Formula	Symmetry	Method	G-modulus [GPa]
Tm5Ta3Si3RhC5	R-3m	ML-LDA	99
HfZr4C4	Cm	ML-r²SCAN	138
GdYCo4B4	P4/mmm	ML-r²SCAN	111
In2Ag2SbAsO10	Pn-3m	ML-r²SCAN+rVV10	61
WKIn4	P4/mmm	ML-r²SCAN	22
Pb8Ti15TcO39N	Pm	ML-r²SCAN	42
Ge6SnSe8	Fm-3m	ML-r²SCAN	32
Sr2Ba3	I4/mmm	ML-r²SCAN	6
Mg4Al2Ti9O25	P1	ML-r²SCAN	78
SiNi6SnBPRu6	I4/mmm	ML-r²SCAN	106
Zr3SnP	Cmcm	ML-r²SCAN+rVV10	65
SrIn5Ga3Se12	Pmn2_1	ML-r²SCAN+rVV10	16
NbLuPt3Be13	P3m1	ML-r²SCAN	125
Th5Te2PSe2	Amm2	ML-r²SCAN	36
Ba3Ta2O14	P-3m1	ML-r²SCAN	28
SrScSi4	Pbam	ML-r²SCAN	50